| Formula | Symmetry | System | Method | Remark | Result |
|---|---|---|---|---|---|
| Ca2Ta2O7 | C2/m | - | ML-r2SCAN meta-GGA | - | bulk modulus B$_{0}$ 90 GPa |
| Ge1 K2 Pt8 | Amm2 | (100) surface plane | ML-DFT (PBEsol) | - | WF 3.5 eV |
| KTa$_{0.25}$Nb$_{0.75}$O$_{3}$–PbHfO$_{3}$ heterointerface, pseudomorphic on LaScO$_{3}$(001) | - | - | an ML model of a dielectric-dependent hybrid + SOC | this method failed a lab check | conduction-band offset (second layer minus the first layer) 1.0 eV |
| Cu15 Mg16 Ni2 Y2 | R$\bar{3}$m | - | ML-r2SCAN meta-GGA | - | bulk modulus B$_{0}$ 76 GPa |
| B5 O18 Sc6 Tb1 | P6$_{3}$/m | - | ML-r2SCAN meta-GGA | - | modulus of rigidity (G) 69 GPa |
| alpha-Ta | - | dilute-limit Ge incorporation | ML-r2SCAN meta-GGA | - | heat of solution ΔH$_{sol}$ from the pure element -0.6 eV |
| non-crystalline La$_{0.7}$Zr$_{0.24}$P$_{0.06}$O$_{1.68}$ | - | - | ML-r²SCAN with HSE06's shift | a learned potential made the glass; this method failed a lab check | predicted Tauc gap energy E$_{T}$ 5.1 eV |
| monolayer ZrS3 on IrO2(110) | - | - | ML-r²SCAN+rVV10 with HSE06 band edges | this method failed a lab check | n-type SBH 0.8 eV |